Surrogate-model predictions

## orthorhombic ScGe(111) grown on rhombohedral CdCl₂(0001)
ML-estimated r2SCAN+rVV10 results
remark: this method failed a lab check: work of separation
work of separation: 0.32 J/m²

## FeSi-type PdGa(100) grown on bct In(101)
ML-estimated r2SCAN+rVV10 results
work of separation: 1.68 J/m²

## orthorhombic Mo₂C(010) grown on orthorhombic NbB(001)
ML-estimated r2SCAN+rVV10 results
work of separation: 4.68 J/m²

## cubic Laves phase NdMg₂(111) grown on cubic MgAu(111)
ML-estimated r2SCAN+rVV10 results
work of separation: 2.24 J/m²

## Fm-3m Al(100) on P-3m1 NiTe2(0001)
ML-estimated r2SCAN+rVV10 results
work of separation: 0.89 J/m²

## tetragonal TiSb₂(110) grown on cubic LaPb₃(110)
ML-estimated r2SCAN+rVV10 results
work of separation: 1.58 J/m²

## Co(0001) in contact with Ca-terminated CaTiO₃(010)
ML-estimated r2SCAN+rVV10 results
remark: this method failed a lab check: a work of adhesion's change between two substrates
work of separation: 1.17 J/m²

## TiAl3-type NbGa₃(001) grown on cubic LuRh₂(100)
ML-estimated r2SCAN+rVV10 results
work of separation: 3.8 J/m²